Q: What does ML-r2SCAN+rVV10 shifted to the HSE06 gap give for thallium zirconium chloride [R-3, No. 148]?
A: The refractive index extrapolated to infinite wavelength is 2.01.

Q: What does ML-r2SCAN shifted to the HSE06 gap give for BaIn2P2 [P63/mmc]?
A: The refractive index extrapolated to infinite wavelength is 3.28.

Q: What does ML-r2SCAN+rVV10 shifted to the HSE06 gap give for CdZn4S5 [I-4]?
A: The refractive index extrapolated to infinite wavelength is 2.29.

Task: estimate the ML-r2SCAN+U shifted to the HSE06 gap result for SrCd4O8 [C2/m, No. 12].
Answer: refractive index extrapolated to infinite wavelength 1.92

Q: What does ML-r2SCAN+rVV10 shifted to the HSE06 gap give for AuAsS4 [Cc]?
A: The refractive index extrapolated to infinite wavelength is 2.58.

Task: estimate the ML-r2SCAN shifted to the HSE06 gap result for Er3AlS6 [Cmc2_1, No. 36].
Answer: refractive index extrapolated to infinite wavelength 2.40

Task: estimate the ML-r2SCAN shifted to the HSE06 gap result for Ba3Si4O3F16 [Pbcm, No. 57].
Answer: refractive index extrapolated to infinite wavelength 1.474

Task: estimate the ML-r2SCAN+rVV10 shifted to the HSE06 gap result for Cr2Ga2GeTe4Se5 [P1, No. 1].
Answer: refractive index extrapolated to infinite wavelength 3.64